Output of a DFT surrogate for materials that may not exist (not first-principles results)

YMgTi (P63/mmc)
functional: ML-r2SCAN
average volume per atom: 24.3 Å³ per atom

ClCo3S4 (R3m)
functional: ML-r2SCAN+rVV10
average volume per atom: 15.8 Å³ per atom